These notes report only estimates from a machine-learned model of what the named methods would give, not calculations or measurements. Some random noise has been added.

Entry for TiN(001) on Ti-ended Ti3SiC2(0001) (312 MAX structure) with 6.2 C atoms per square nanometre where the two meet (remark: this method has passed no lab check, and failed one on pairs that react): ML-predicted r2SCAN+rVV10 interfacial work of separation (both surfaces relaxed, impurity retained by the one that binds it more strongly) = 2.1 J/m2.
Within ML-predicted r2SCAN, the work of separation for Fe(110) on baddeleyite-type ZrO2(001) with Cl at an areal density of 13.0 nm^-2 where the two meet (remark: not checked against measurements) comes to 0.0 J/m2.
The ML-predicted r2SCAN value of the relaxed work of separation (impurity left on the energetically preferred surface) for a layer of Rh(001) on a substrate of scheelite-type BaWO4(001) with a sheet density of 7.9e14 F atoms per cm² sandwiched between them (remark: not checked against measurements) is about 0.7 J/m2.
What does ML-predicted r2SCAN+rVV10 give for the work of separation of Sb(0001) on AlN(11-20) (wurtzite structure) with 7.5 atoms of O per square nanometre trapped beneath the film (remark: this method failed its lab check)? 0.86 J/m².
With exchange and correlation described by ML-predicted r2SCAN+rVV10, the work of separation after relaxation for Ir(111) deposited over 7.9e14 H atoms per square centimetre on TiN(110) (rock salt structure) (remark: this method has passed no lab check, and failed one on pairs that react) is 2.71 J/m².
Property: interfacial work of separation; system: a layer of Cu(111) on a substrate of B-ended MgB2(10-14) (aluminium diboride structure) with 4.9 atoms of Cr per square nanometre sandwiched between them (remark: not checked against measurements); ML-predicted r2SCAN value: 2.0 J/m².
Question: For the CuZn(110)/rock salt-type TaN(001) interface after the addition of 10.4 atoms/nm² of Cl (remark: not checked against measurements), what is the relaxed adhesion energy (work per area to split the interface, minimized over which surface keeps the impurity) in ML-predicted r2SCAN? Answer: 0.4 J/m2.
Based on ML-predicted r2SCAN, the work of adhesion (energy per area to part the interface into relaxed surfaces, leaving the impurity where the energy is lower) for the Pd(111)/delafossite-type PtCoO2(11-20) junction incorporating 13.9 atoms of F per square nanometre (remark: not checked against measurements) is estimated at 2.22 J/m².
Within ML-predicted r2SCAN, the interfacial work of separation (both surfaces relaxed, impurity retained by the one that binds it more strongly) for the Os(0001)/NiGe(111) (MnP structure) stack with 4.9 atoms of S per square nanometre between the layers (remark: not checked against measurements) comes to about 0.52 J/m2.
The entry for the Rh(111)/β-gallia-type Ga2O3(100) interface after the addition of 5.7e14 atoms/cm² of B (remark: not checked against measurements) records the ML-predicted r2SCAN interfacial work of separation as 0.9 J/m².
If ML-predicted r2SCAN+rVV10 is used for the Ir(111)/GeO2(0001) (quartz structure) interface with a sheet density of 1.2e15 O atoms per cm² (remark: this method failed a lab check: a work of adhesion's change between two substrates), the resulting relaxed separation energy per unit area is 0.48 J/m2.
System: a layer of Ag(001) on a substrate of MgF2(110) (rutile structure) with 1/3 ML of B sandwiched between them (remark: this method failed a lab check: a work of adhesion's change between two substrates); functional: ML-predicted r2SCAN+rVV10; relaxed interfacial work of separation: 0.56 J/m².
ML-predicted r2SCAN | the Ta(110)-on-tetragonal zirconia-type HfO2(001) interface carrying 0.80 ML of F (remark: not checked against measurements) | work of separation (relaxed, with the impurity staying on whichever surface gives the lower energy) | 0.5 J/m²
For the relaxed work of separation for the CuAu(101)-on-Ru-ended caesium chloride-type RuSi(111) interface carrying B at 1/4 monolayer coverage (remark: not checked against measurements), the ML-predicted r2SCAN value is 2.4 J/m².
Method: ML-predicted r2SCAN; property: work of separation (relaxed separated slabs minus the joined interface, per unit area, with the impurity on its preferred side); structure: W(110)/V-ended V3Si(001) (A15 structure) with 10.3 atoms/nm² of H between film and substrate (remark: not checked against measurements); value: about 3.21 J/m².
Using ML-predicted r2SCAN+rVV10, we find that the work of separation for Mo(110) on TaN-ended ε-Fe2N-type Ta2N(11-21) with F impurities at 8.8e14 cm⁻² trapped beneath the film (remark: this method has passed no lab check, and failed one on pairs that react) is 0.8 J/m2.
Based on ML-predicted r2SCAN+rVV10, the work of separation (relaxed separated slabs minus the joined interface, per unit area, with the impurity on its preferred side) for the interface between Ir(111) and rutile-type RuO2(101) containing 13.4 O atoms per square nanometre (remark: this method has passed no lab check, and failed one on pairs that react) is estimated at 1.0 J/m².
